# Values estimated by a neural network for possibly hypothetical materials (not simulated directly)

| Formula | Space group | System | Theory | Surface energy [J/m²] |
|---|---|---|---|---|
| CdMg₂Sb₆Sr₃Zn₃ | No. 62 | (011) surface | ML-DFT-r2SCAN | 0.48 |